Estimates for ideal, clean interfaces

| Crystal | Method | Remark | W_sep [J/m^2] |
|---|---|---|---|
| trigonal PtSe₂ (0001) grown on cubic Nb₃Sn (111) | ML-predicted r2SCAN+rVV10 | - | 2.3 |
| P42/mnm Ti2N(111) on P6/mmm FeSn(10-10) | ML-predicted r2SCAN+rVV10 | - | 2.7 |
| B-terminated CuAl2-structured Mo₂B (001) with a V (110) overlayer | ML-predicted r2SCAN+rVV10 | this method has passed no lab check, and failed one on pairs that react | 5.7 |
| cubic AgBr (111) grown on orthorhombic Ta₃N₅ (001) | ML-predicted r2SCAN+rVV10 | - | 1.1 |
| orthorhombic W₂C (010) grown on hexagonal FeSn (10-10) | ML-predicted r2SCAN+rVV10 | - | 3.5 |
| CsCl-type TlCl (100) grown on cubic Si (100) | ML-predicted r2SCAN+rVV10 | - | 0.5 |
| tetragonal MnAl (201) grown on monoclinic YTaO₄ (001) | ML-predicted r2SCAN+rVV10 | this method failed a lab check: work of separation | 1.3 |
| Fm-3m KF(100) on P-31m PbSb2O6(10-12) | ML-predicted r2SCAN+rVV10 | - | 0.6 |